## AlNiSc [P-62m, no. 189]
ML-r2SCAN results
imaginary part of the dielectric constant due to interband transitions at 3 eV: 12.6

## BaLaY4Ir2 [C2]
ML-r²SCAN+rVV10 results
imaginary part of the dielectric constant due to interband transitions at 3 eV: 10.3

## AlMg₃Sc₄ [I4/mmm, no. 139]
ML-r2SCAN results
imaginary part of the dielectric constant due to interband transitions at 3 eV: 9.0

## Ca₃In₉Si₂ [Immm, no. 71]
ML-r2SCAN results
imaginary part of the dielectric constant due to interband transitions at 3 eV: 14.0

## Au₃In₄SnY₂ [P-4m2, no. 115]
ML-r2SCAN results
imaginary part of the dielectric constant due to interband transitions at 3 eV: 15.8

## SbMg13 [C2/m]
ML-r2SCAN results
imaginary part of the dielectric constant due to interband transitions at 3 eV: 4.86

## La₃MnSi [Fmmm, no. 69]
ML-r2SCAN results
imaginary part of the dielectric constant due to interband transitions at 3 eV: 12.2

## Al₃PdSi [Pnma, no. 62]
ML-r2SCAN results
imaginary part of the dielectric constant due to interband transitions at 3 eV: 22.4

## B₂CuInNb₂Ru₆Sc₂ [I-4m2, no. 119]
ML-r2SCAN results
imaginary part of the dielectric constant due to interband transitions at 3 eV: 23.8

## CHf₃InN [P-3m1, no. 164]
ML-r2SCAN results
imaginary part of the dielectric constant due to interband transitions at 3 eV: 12.2

## AlPd₃Sb [P2₁/m, no. 11]
ML-r2SCAN results
imaginary part of the dielectric constant due to interband transitions at 3 eV: 10.2

## BaGa₂Mg₃ [Immm, no. 71]
ML-r2SCAN results
imaginary part of the dielectric constant due to interband transitions at 3 eV: 13.5

## Sc3Ga3Ni3Ir13Pd2 [P-62m]
ML-r2SCAN results
imaginary part of the dielectric constant due to interband transitions at 3 eV: 17.4

## Pd₃RhSb₄ [Pm, no. 6]
ML-r2SCAN results
imaginary part of the dielectric constant due to interband transitions at 3 eV: 12.1

## Cu₉In₄Mg₂Nb₁₂Sc [P23, no. 195]
ML-r2SCAN results
imaginary part of the dielectric constant due to interband transitions at 3 eV: 16.7

## Zr2ZnAl2 [C2/m]
ML-r2SCAN results
imaginary part of the dielectric constant due to interband transitions at 3 eV: 12.5